Machine-learning estimates, not calculations

crystal & theory & remark & result \\
\hline
Cu2ZnSnS4(100)/K3OI(100) stack & ML-r²SCAN+rVV10 & - & work of interfacial separation 1.18 J/m^2 \\
Ag2GeO3(001)/Ag2O(100) stack & ML-r²SCAN+rVV10 & - & work of interfacial separation 1.59 J/m^2 \\
W(110) deposited on KTaO3(110) & ML-r²SCAN+rVV10 & this method failed a lab check: a work of adhesion's change between two substrates & work of separation (WoS) 1.65 J/m^2 \\
Ru7B3(0001)/CaO2H2(0001) stack & ML-r²SCAN+rVV10 & this method failed a lab check: work of separation & work of interfacial separation 0.95 J/m^2 \\
In(110)/Ag2SiO3(001) stack & ML-r²SCAN+rVV10 & this method failed a lab check: work of separation & work of interfacial separation 1.67 J/m^2 \\
Na(110)/K3OI(100) stack & ML-r²SCAN+rVV10 & this method failed a lab check: work of separation & work of interfacial separation 0.44 J/m^2 \\
Cu2SiSe3(010)/RbTmS2(0001) stack & ML-r²SCAN+rVV10 & - & work of interfacial separation 0.27 J/m^2 \\
TaRu(101)/hexagonal YSi2(11-20) stack & ML-r²SCAN+rVV10 & - & work of interfacial separation 3 J/m^2 \\
Pnma TiSi(210) on I4/mcm Nb5Si3(100) & ML-r²SCAN+rVV10 & - & work of interfacial separation 3.6 J/m^2 \\
Pd3Te2(021)/Gd2BiO2(001) stack & ML-r²SCAN+rVV10 & - & work of interfacial separation 2.45 J/m^2 \\
CrB(021)/TaB(010) stack & ML-r²SCAN+rVV10 & - & work of interfacial separation 6.18 J/m^2 \\
RuO2(100)/NiAs(10-10) stack & ML-r²SCAN+rVV10 & - & work of interfacial separation 1.24 J/m^2 \\
LuMg(111)/BiOF(001) stack & ML-r²SCAN+rVV10 & this method failed a lab check: work of separation & work of interfacial separation 1.44 J/m^2 \\
ThTe(110)/NdRhO3(100) stack & ML-r²SCAN+rVV10 & this method failed a lab check: work of separation & work of interfacial separation 4.02 J/m^2 \\
Pm-3m LuPd(100) on Pm-3m CuAu3(110) & ML-r²SCAN+rVV10 & - & work of interfacial separation 4.17 J/m^2 \\
AgCu2PS4(010)/MgTe2O5(010) stack & ML-r²SCAN+rVV10 & - & work of interfacial separation 0.5 J/m^2 \\
Pt(111)/V3Sb(110) stack & ML-r²SCAN+rVV10 & - & work of interfacial separation 6.4 J/m^2 \\
YRh2(111)/KLaTe2(0001) stack & ML-r²SCAN+rVV10 & this method failed a lab check: work of separation & work of interfacial separation 1.16 J/m^2 \\
Ba(110) deposited on SrHfO3(001) & ML-r²SCAN+rVV10 & this method failed a lab check: a work of adhesion's change between two substrates & work of separation (WoS) 0.9 J/m^2 \\
Cs(100)/PbS(100) stack & ML-r²SCAN+rVV10 & this method failed a lab check: work of separation & work of interfacial separation 0.42 J/m^2 \\
P-6m2 WC(10-11) on P63mc CdSe(0001)A & ML-r²SCAN+rVV10 & this method failed a lab check: work of separation & work of interfacial separation 2.12 J/m^2 \\
PrOI(001)/Ba3Nb2O8(01-12) stack & ML-r²SCAN+rVV10 & - & work of interfacial separation 0.26 J/m^2 \\
Pt6Si5(001)/AlN(0001)B stack & ML-r²SCAN+rVV10 & this method failed a lab check: work of separation & work of interfacial separation 2.53 J/m^2 \\
cubic GeTe(111)/SrO(100) stack & ML-r²SCAN+rVV10 & - & work of interfacial separation 0.67 J/m^2 \\